Machine-learning estimates, not calculations

## cubic Co2MnGe(111) on rhombohedral RbNdO2(10-14)
estimated r²SCAN+rVV10 results
remark: this method failed a lab check: work of separation
ideal work of separation (W_sep): 1.5 J m⁻²

## cubic BaMoO3(100) on orthorhombic YScO3(110)
estimated r²SCAN+rVV10 results
remark: this method failed a lab check: work of separation
ideal work of separation (W_sep): 1.4 J m⁻²

## hexagonal YB2(10-10) on orthorhombic HfSi2(021)
estimated r²SCAN+rVV10 results
ideal work of separation (W_sep): 3.6 J m⁻²

## Fm-3m ScSb(100) on Fm-3m ScN(100)
estimated r²SCAN+rVV10 results
remark: this method failed a lab check: work of separation
ideal work of separation (W_sep): 0.8 J m⁻²

## trigonal BaMg2Sb2(0001) on tetragonal BaTe3(101)
estimated r²SCAN+rVV10 results
ideal work of separation (W_sep): 0.6 J m⁻²

## cubic Co(111) on cubic Fe4N(111)
estimated r²SCAN+rVV10 results
ideal work of separation (W_sep): 5.1 J m⁻²

## P6/mmm NbAu2(10-10) on I-42m Zr3GeO8(101)
estimated r²SCAN+rVV10 results
remark: this method failed a lab check: work of separation
ideal work of separation (W_sep): 3 J m⁻²

## P21/m PbTi3O7(001) on P63/mmc CuScO2(10-10)
estimated r²SCAN+rVV10 results
ideal work of separation (W_sep): 1 J m⁻²

## P4/mmm FePd(101) on I4/mmm Ba2ZnN2(110)
estimated r²SCAN+rVV10 results
remark: this method failed a lab check: work of separation
ideal work of separation (W_sep): 1.6 J m⁻²

## tetragonal TaO2(100) on orthorhombic Ir3Si4(100)
estimated r²SCAN+rVV10 results
ideal work of separation (W_sep): 1.6 J m⁻²

## Im-3m V(100) on Fd-3m ZrMo2(110)
estimated r²SCAN+rVV10 results
ideal work of separation (W_sep): 4.9 J m⁻²

## cubic ZrIr3(100) on cubic HfMo2(100)
estimated r²SCAN+rVV10 results
ideal work of separation (W_sep): 6.1 J m⁻²

## cubic Li2S(110) on cubic Si(100)
estimated r²SCAN+rVV10 results
ideal work of separation (W_sep): 1.3 J m⁻²

## hexagonal ZnS(10-10) [4H polytype] on orthorhombic BaZnF4(010)
estimated r²SCAN+rVV10 results
ideal work of separation (W_sep): 0.5 J m⁻²

## Cr(110) in contact with MgB-terminated MgB2(10−14)
estimated r²SCAN+rVV10 results
remark: this method has passed no lab check, and failed one on pairs that react
separation work: 3.2 J m⁻²

## tetragonal Mo2N(001) on orthorhombic CaCl2(010)
estimated r²SCAN+rVV10 results
remark: this method failed a lab check: work of separation
ideal work of separation (W_sep): 0.6 J m⁻²

## cubic MgAu(110) on rhombohedral Ba3As2O8(01-12)
estimated r²SCAN+rVV10 results
remark: this method failed a lab check: work of separation
ideal work of separation (W_sep): 1 J m⁻²

## tetragonal In(101) on rhombohedral MgPSe3(0001)
estimated r²SCAN+rVV10 results
remark: this method failed a lab check: work of separation
ideal work of separation (W_sep): 0.4 J m⁻²

## monoclinic ZrS3(001) on rhombohedral CsICl2(11-20)
estimated r²SCAN+rVV10 results
ideal work of separation (W_sep): 0.2 J m⁻²

## rhombohedral Bi(0001) on hexagonal Ta3AlC2(0001)
estimated r²SCAN+rVV10 results
ideal work of separation (W_sep): 1.4 J m⁻²

## cubic TbMg(100) on trigonal CaMg2N2(10-11)
estimated r²SCAN+rVV10 results
remark: this method failed a lab check: work of separation
ideal work of separation (W_sep): 1.6 J m⁻²

## Cu(111) in contact with TiAl-terminated Ti3AlN(001)
estimated r²SCAN+rVV10 results
remark: this method has passed no lab check, and failed one on pairs that react
separation work: 3.1 J m⁻²

## orthorhombic Ba2ZnAs2(110) on trigonal ZrSe2(0001)
estimated r²SCAN+rVV10 results
ideal work of separation (W_sep): 0.6 J m⁻²

## cubic HfO2(110) on rhombohedral AlF3(10-14)
estimated r²SCAN+rVV10 results
ideal work of separation (W_sep): 1.2 J m⁻²

## cubic Fe4N(110) on cubic Gd2O3(110)
estimated r²SCAN+rVV10 results
remark: this method failed a lab check: work of separation
ideal work of separation (W_sep): 2.5 J m⁻²

## cubic TmAu(100) on orthorhombic ZrPtGe(100)
estimated r²SCAN+rVV10 results
ideal work of separation (W_sep): 3.6 J m⁻²

## P6/mmm LaZn5(11-21) on I4/m Nb4N5(001)
estimated r²SCAN+rVV10 results
ideal work of separation (W_sep): 2.2 J m⁻²

## P63/mmc NbSe2(0001) on P3112 V6C5(0001)
estimated r²SCAN+rVV10 results
ideal work of separation (W_sep): 1.1 J m⁻²

## hexagonal ScB2(11-20) on cubic Pd(110)
estimated r²SCAN+rVV10 results
ideal work of separation (W_sep): 4.4 J m⁻²

## cubic HoHg(111) on hexagonal HfB2(10-11)
estimated r²SCAN+rVV10 results
ideal work of separation (W_sep): 2.8 J m⁻²

## cubic InTe(111) on cubic LiZn(111)
estimated r²SCAN+rVV10 results
ideal work of separation (W_sep): 1.4 J m⁻²

## hexagonal AlB2(0001) on tetragonal ZnGeP2(101)
estimated r²SCAN+rVV10 results
remark: this method failed a lab check: work of separation
ideal work of separation (W_sep): 1.5 J m⁻²